ML-r2SCAN+rVV10 predicts that Cd (0001) bonded to FeSi-structured CoSi (001) (remark: this method failed a lab check) has a work of separation of 1.7 J m-2.
ML-r2SCAN, quasi-harmonic to first order gives TaCoSn6Te2Pd16 in Cm a direction-averaged linear expansion coefficient αL(300 K) computed with the r2SCAN functional of 13 ppm/K.
ML-r2SCAN+rVV10 gives amorphous Si0.72B0.12Ta0.11Y0.05O1.313N0.438 (remark: a learned potential made the glass) a mass density ρm of 3.3 g/cm^3.
ML-DFT (r2SCAN) predicts that a Va(Rh)× center in rhombohedral Sr3Lu2InGe2RhO13 in R-3c, rhombohedral (μ_Rh at the Rh-rich limit) has a formation energy E_f of 3.9 eV.